These calculated values have been blurred a little, so none is exact

With approximate HSE06, we obtain for a single C atom replacing O as a nearest neighbour of Cu at an interstitial site in monoclinic HfO2 (remark: a level of C_O–Cu_i may be missing) an association energy for C_O(-1) + Cu_i(+1) → C_O–Cu_i(0) of 1.78 eV.
Calculations on C in place of one Ga atom next to Ge at a Ga site in wurtzite GaN with approximate HSE06 yield a complex binding energy for total charge +2 of -0.43 eV.
With approximate HSE06, we obtain for Li migration by the interstitial mechanism in BN (space group P63/mmc) (hexagonal, charge +1) a migration barrier (within the (0 0 1) plane) of 0.76 eV.
With approximate HSE06, we obtain for a defect pair of a C monovacancy and Si-site vanadium in 4H-carborundum an E_b (vanadium_Si (q = 0) + V_C (q = +2) ⇌ (vanadium_Si-V_C) (q = +2), isolated defects minus complex) of 0.55 eV.
With approximate HSE06, we obtain for the Si-on-Ge substitution with an extra O atom between lattice sites as its nearest neighbour in diamond-cubic Ge a binding energy (positive if they attract) (between neutral defects) of 0.78 eV.
Calculations on the Sr_Hf-V_O pair in HfZrO4 (space group Pc) (an ordered alloy) with approximate HSE06 yield a binding energy (positive if they attract) (Sr_Hf(-2) + v_O(+2) → Sr_Hf–v_O(0)) of 1.83 eV.
With approximate HSE06, we obtain for B_Si with a neighbouring V_Si, q = -1 in Si (diamond-cubic, unpaired electrons: 2) a long-range migration barrier (in all three dimensions) of 2.37 eV.
Calculations on the F_O-N_O complex in ZrSiO4 (space group I41/amd) with approximate HSE06 (remark: the host may rearrange around F_O–N_O(-2)) yield a transition level above valence band (0/-2) of 5.15 eV.